YNb2Ge2 (I4/mmm), (103) surface by ML-GGA-PBEsol → surface energy per unit area 1.81 J/m2
La5ON4 (I4/m, #87) by ML-GGA-PBEsol → modulus of rigidity 72 GPa
Pm-3m LaPb3(110) on Fm-3m KH(110) by ML-r2SCAN+rVV10 with HSE06 band edges (remark: this method failed a lab check) → n-type barrier height 1.11 eV
SiGe (110)–LaTe interface by ML-r2SCAN with HSE06 band edges (remark: this method failed a lab check) → n-type barrier height 0.77 eV
amorphous Se0.58Ge0.36Sb0.06 by ML-r2SCAN+D3 (remark: a learned potential made the glass) → estimated energy gap excluding band tails 1.59 eV
amorphous W0.59Si0.41 by ML-r²SCAN (remark: a learned potential made the glass) → energy of formation from the elements 0.12 eV/atom
amorphous Te0.49Ge0.19Se0.16Ga0.12Al0.04 by an ML model of a learned potential → density ρ 5.06 g cm⁻³
BaMg2BiSb (P3m1) by ML-r2SCAN and r2SCAN+rVV10 → clamped-ion dielectric permittivity ε(∞) 9.6
Al2MgBaO5 (P2_1/c, #14) by ML-HSE → clamped-ion dielectric permittivity ε(∞) 2.86
Nb7TaK8O24 (R3, #146), vacancy-mediated potassium self-diffusion, ion charge: 1, path: the easiest by ML-HSE06 on a learned potential's paths → diffusion energy barrier 1.14 eV
PtSb2S4 (C2/m, #12) by ML-r2SCAN+rVV10 → modulus of rigidity 15.3 GPa
Mg2Ba3Ge2N6(101) surface (C2/c, #15) by ML-r²SCAN → surface energy per unit area 0.83 J/m2
C14Ca12CdI4O5S2 (C2/c, #15) by ML-r2SCAN+rVV10 → effective mass of holes 2.45 m_0
Cmc21 WP2(010) on Fm-3m HfO2(111) by ML-r2SCAN+rVV10 (remark: this method failed a lab check) → interfacial work of separation 0.69 J/m2
YSeO4Br (C2/m, #12), neutral vacant selenium site, selenium chemical potential at its upper limit by ML-r²SCAN → defect formation energy 5.38 eV
CdLiAsSe4(110) surface (I-4, #82) by ML-r²SCAN → valence band maximum below the vacuum level 5.97 eV